Surrogate-model predictions

Calculations on NiSi (001) on top of YbHg (110) with ML-estimated r2SCAN+rVV10 yield a work of separation (WoS) of 2.5 J/m².
With ML-estimated r2SCAN+rVV10, we obtain for GdTaO4 (001) on top of BaSb2O6 (10-12) a work of separation (WoS) of 1.6 J/m².
With ML-estimated r2SCAN+rVV10, we obtain for MnAs (10-10) on top of FeB (110) a work of separation (WoS) of 2.1 J/m².
With ML-estimated r2SCAN+rVV10, we obtain for V3Sn (110) on top of CuInS2 (101) (remark: this method failed a lab check: work of separation) a work of separation (WoS) of 3.3 J/m².
Calculations on Tb2O2Te (103) on top of BaTi2O5 (10-1) with ML-estimated r2SCAN+rVV10 yield a work of separation (WoS) of 1.6 J/m².
Calculations on Al(001) on BeO(11−20) (wurtzite structure) with ML-estimated r2SCAN+rVV10 (remark: this method failed a lab check: a work of adhesion's change between two substrates) yield an interfacial cleavage energy of 0.4 J/m².
With ML-estimated r2SCAN+rVV10, we obtain for V6C5 (0001) on top of cubic CdSe (110) (remark: this method failed a lab check: work of separation) a work of separation (WoS) of 1.5 J/m².
Calculations on NiMnSb (110) on top of Sr2Nb2O7 (010) with ML-estimated r2SCAN+rVV10 (remark: this method failed a lab check: work of separation) yield a work of separation (WoS) of 1.3 J/m².
Calculations on V3Sb (110) on top of RhSi (110) with ML-estimated r2SCAN+rVV10 yield a work of separation (WoS) of 5.2 J/m².
With ML-estimated r2SCAN+rVV10, we obtain for Na2Se (110) on top of RuTe2 (100) a work of separation (WoS) of 0.4 J/m².
Calculations on bcc W (110) on top of ZnGeAs2 (110) with ML-estimated r2SCAN+rVV10 (remark: this method failed a lab check: work of separation) yield a work of separation (WoS) of 2.9 J/m².
Calculations on Fd-3m PrMg2(100) on Pm-3m PdCu3(111) with ML-estimated r2SCAN+rVV10 yield a work of separation (WoS) of 2.7 J/m².